Predictions of a model fitted to DFT for real and hypothetical materials (not simulated directly).

Crystal & Symmetry & System & Method & Remark & (0/+) charge transition level below the CBM [eV] \\
\hline
yttrium platinum antimonide Y3Pt3Sb4 & I-43d & yttrium-on-platinum antisite & ML-r2SCAN with HSE06 band edges & further charges may be stable & 0.23 \\
Zn2TeSe & P-4m2 & iron on the zinc site & ML-HSE06 & further charges may be stable & 1.77 \\
KBi2CuS4 & Cmc21 & Pd on K's site & ML-HSE06 & further charges may be stable & 0.94 \\
strontium zinc tungsten oxide Sr3Zn3W2O12 & Ia-3d & strontium-on-zinc antisite & ML-r2SCAN with HSE06 band edges & further charges may be stable & 3.49 \\
RbLiMoO4 & Cc & interstitial H & ML-HSE06 & further charges may be stable & 2.06 \\
Ge2SiO6 & C2/c & antimony on the germanium site & ML-r2SCAN with HSE06 band edges & further charges may be stable & 2.60 \\
zinc molybdenum oxide ZnMo2O7 & P21 & aluminum on the zinc site & ML-r2SCAN with HSE06 band edges & further charges may be stable & 1.11 \\
cinnabar-type mercury telluride & - & samarium on the mercury site & ML-HSE06 & further charges may be stable; 4f levels left out & 0.01 \\
silicon & Cmcm & substitutional arsenic & ML-r2SCAN with HSE06 band edges & further charges may be stable & 0.02 \\
Cd4Te3Se & P-43m & holmium on the cadmium site & ML-r2SCAN+rVV10 with HSE06 band edges & further charges may be stable; 4f levels left out & 0.00 \\
Cu2CdSiTe2Se2 & Fmm2 & Cl on Se's site & ML-r2SCAN+rVV10 with HSE06 band edges & further charges may be stable & 0.00 \\
Se2Si & Pnma & fluorine on the selenium site & ML-HSE06 & further charges may be stable & 1.29 \\
zinc gold fluoride ZnAu2F8 & P21/c & fluorine self-interstitial & ML-r2SCAN with HSE06 band edges & further charges may be stable & 2.85 \\
Li2MgBr4 & Cmmm & Al on Mg's site & ML-HSE06 & further charges may be stable & 1.48 \\
K2WO4 & C2/m & interstitial O & ML-HSE06 & further charges may be stable & 5.73 \\